Output of a DFT surrogate for possibly hypothetical materials:

Task: estimate the ML-r²SCAN+rVV10 result for the Ta4AlC3 (0001)/4H SiC (10-10) interface (remark: this method failed a lab check).
Answer: work of separation 4.2 J/m²

Task: estimate the ML-DFT-r2SCAN result for DyAlB4 [Cmmm].
Answer: formation energy -0.5 eV per atom

Task: estimate the ML model of the study of adsorption in HSE06+D4 (starting from r²SCAN's structures) result for the (112) surface of ZrMo2B4 [Immm].
Answer: HSE06-D4 adsorption energy of OH -1.3 eV

Task: estimate the ML-r²SCAN+rVV10 result for amorphous Ga31Ta27Zr23La19 oxide (remark: a learned potential made the glass).
Answer: material density 6.4 g cm⁻³

Q: What does ML-DFT-HSE06 give for NaNpF4 [I41/amd]?
A: The predicted E_gap is 3.8 eV.

Q: What does ML-r²SCAN+rVV10 give for KNaGa2H8 [R-3]?
A: The conduction-band effective mass is 0.6 m_e.

Task: estimate the ML-r²SCAN with HSE06 band edges result for Sc at the Mg position (Sc_{Mg}) in zinc-blende magnesium telluride (at the chemical potential limit most favorable to the defect) (remark: further charges may be stable).
Answer: formation energy ΔE_f with the Fermi level at the center of the bandgap 0.6 eV

Q: What does ML-DFT-r2SCAN give for amorphous Co81Fe12P7 (remark: a learned potential made the glass)?
A: The ΔE_form is 0.0 eV per atom.

Task: estimate the ML model of a dielectric-dependent hybrid + spin-orbit coupling result for β-In0.5Ga1.5O3/β-Al0.75Ga1.25O3 on β-Al0.5Ga1.5O3(010) (remark: this method failed a lab check).
Answer: ΔE_v (first layer relative to the second layer) 0.1 eV

Q: What does ML-DFT-r2SCAN give for WAg5 [R-3m]?
A: The plasma energy is 5.8 eV.

Q: What does ML-DD-RSH-CAM give for Zn on Sc's site in Sc2Se3 [Fddd] (remark: further charges may be stable)?
A: The acceptor ionization energy (0/−1) is 0.1 eV.

Q: What does ML-DFT-HSE06 give for KNiPS4 [P42/mnm]?
A: The predicted E_gap is 2.7 eV.